Estimated by a model fitted to DFT

Q: What does ML-HSE give for indium replacing gallium paired with zinc replacing gallium in β-Ga2O3?
A: The binding energy (positive if they attract) (Fermi level at mid-gap) is 0.02 eV.

Task: estimate the ML-predicted HSE result for magnesium replacing titanium paired with sodium replacing titanium in rutile TiO2 (space group P42/mnm).
Answer: binding energy (positive if they attract) (Mg_Ti(0) + Na_Ti(-1) → Mg_Ti–Na_Ti(-1)) 0.61 eV

Task: estimate the ML-predicted HSE result for chlorine replacing nitrogen paired with iron replacing gallium in wurtzite GaN.
Answer: binding energy (positive if they attract) (Fermi level at mid-gap) 0.51 eV

Q: What does ML-HSE give for Ti_{i} diffusion in 3C-SiC (space group F-43m) (net charge 0)?
A: The migration barrier is 2.28 eV.

Q: What does ML-predicted HSE give for nitrogen replacing oxygen paired with tungsten replacing zirconium in monoclinic ZrO2 (remark: shallow levels aren't counted)?
A: The transition level above valence band (+7/+6) is 0.54 eV.

Q: What does estimated HSE give for carbon replacing titanium paired with zinc replacing titanium in antiferrodistortive SrTiO3 (remark: shallow levels aren't counted)?
A: The transition level below conduction band (+1/0) is 2.83 eV.

Task: estimate the surrogate HSE result for boron replacing silicon paired with palladium replacing silicon in zinc-blende SiGe (ordered alloy structure).
Answer: binding energy (positive if they attract) (B_Si(-1) + Pd_Si(+1) → B_Si–Pd_Si(0)) 0.3 eV

Task: estimate the ML-estimated HSE result for copper replacing beryllium paired with lithium replacing beryllium in bromellite (BeO) (remark: shallow levels aren't counted).
Answer: transition level above valence band (+1/0) 0.42 eV

Task: estimate the ML-estimated r²SCAN result for Ni_{i} diffusion in zinc-blende InP (space group F-43m) (doubly positive).
Answer: migration barrier 0.84 eV

Task: estimate the surrogate r²SCAN result for P_{i} diffusion in α-quartz SiO2 (space group P3221) (net charge +5).
Answer: migration barrier 1.89 eV

Q: What does ML-HSE give for nitrogen replacing oxygen paired with a vacant oxygen site in monoclinic HfO2 (remark: shallow levels aren't counted)?
A: The transition level above valence band (+4/+1) is 1.31 eV.

Q: What does ML-estimated HSE give for Y on Hf's site next to a vacancy of Zr in HfZrO4 (space group Pc) (an ordered alloy) (remark: shallow levels aren't counted)?
A: The transition level above valence band (+1/0) is 0.74 eV.